Compound  Functional  Remark  n-SBH [eV]
monolayer WSSe (Se side down) on Rh(100)  ML-r2SCAN+rVV10 with HSE06 band edges  this method failed a lab check  1.11
1L phosphorene supported on Ru(10-11)  ML-r2SCAN+rVV10 with HSE06 band edges  this method failed a lab check  0.55
1L WSe2 supported on Pt(111)  ML-r2SCAN+rVV10 with HSE06 band edges  this method failed a lab check  1.17
1L WS2 supported on Tl(0001)  ML-r2SCAN+rVV10 with HSE06 band edges  this method failed a lab check  0.28
1L PdSe2 supported on Nb(110)  ML-r2SCAN+rVV10 with HSE06 band edges  this method failed a lab check  1.10
1L HfS2 supported on TaC(100)  ML-r2SCAN+rVV10 with HSE06 band edges  this method failed a lab check  0.25
1L WSi2N4 supported on Td-MoTe2  ML-r2SCAN+rVV10 with HSE06 band edges  this method failed a lab check  1.68
1L SnS supported on Zn(0001)  ML-r2SCAN+rVV10 with HSE06 band edges  this method failed a lab check  0.89
1L α-In2Se3 (octahedral In down) supported on Pt3Sn(111)  ML-r2SCAN+rVV10 with HSE06 band edges  this method failed a lab check  -0.31
1L WSi2N4 supported on TiN(110)  ML-r2SCAN+rVV10 with HSE06 band edges  this method failed a lab check  0.11
1L GeSe supported on Cu(100)  ML-r2SCAN+rVV10 with HSE06 band edges  this method failed a lab check  0.81
1L arsenene supported on Ir(100)  ML-r2SCAN+rVV10 with HSE06 band edges  this method failed a lab check  0.95
1L PtSe2 supported on NiTe2  ML-r2SCAN+rVV10 with HSE06 band edges  this method failed a lab check  0.68
1L BiOCl supported on ZrSiSe  ML-r2SCAN+rVV10 with HSE06 band edges  this method failed a lab check  0.22
1L SnO supported on Rh(100)  ML-r2SCAN+rVV10 with HSE06 band edges  this method failed a lab check  2.08
monolayer phosphorene on Y(0001)  ML-r2SCAN+rVV10 with HSE06 band edges  this method failed a lab check  0.70
1L WSe2 supported on IrO2(110)  ML-r2SCAN+rVV10 with HSE06 band edges  this method failed a lab check  1.75
monolayer ZrS3 on Mo(110)  ML-r2SCAN+rVV10 with HSE06 band edges  this method failed a lab check  -0.04
1L MoSSe (Se side down) supported on ZrSiSe  ML-r2SCAN+rVV10 with HSE06 band edges  this method failed a lab check  1.35
monolayer Bi2Te3 on Ir(100)  ML-r2SCAN+rVV10 with HSE06 band edges  this method failed a lab check  -0.50
1L antimonene supported on Ru(10-10)  ML-r2SCAN+rVV10 with HSE06 band edges  this method failed a lab check  0.96
monolayer Bi2Se3 on Nb2CS2  ML-r2SCAN+rVV10 with HSE06 band edges  this method failed a lab check  0.17
1L GaTe supported on NbN(100)  ML-r2SCAN+rVV10 with HSE06 band edges  this method failed a lab check  0.28
1L Bi2Te3 supported on Ag(111)  ML-r2SCAN+rVV10 with HSE06 band edges  this method failed a lab check  -0.83
1L GaS supported on Tl(10-10)  ML-r2SCAN+rVV10 with HSE06 band edges  this method failed a lab check  0.36
1L SnSe2 supported on ZrSiTe  ML-r2SCAN+rVV10 with HSE06 band edges  this method failed a lab check  0.24
1L ZrS2 supported on AuAl2(111)  ML-r2SCAN+rVV10 with HSE06 band edges  this method failed a lab check  0.36
monolayer BiOI on PdBi2  ML-r2SCAN+rVV10 with HSE06 band edges  this method failed a lab check  -0.48
1L ZrS2 supported on HfSiS  ML-r2SCAN+rVV10 with HSE06 band edges  this method failed a lab check  0.26
1L h-BN supported on ZrN(100)  ML-r2SCAN+rVV10 with HSE06 band edges  this method failed a lab check  0.72
monolayer MoSSe (S side down) on Al(110)  ML-r2SCAN+rVV10 with HSE06 band edges  this method failed a lab check  0.27
1L MoSe2 supported on Pt(110)  ML-r2SCAN+rVV10 with HSE06 band edges  this method failed a lab check  0.94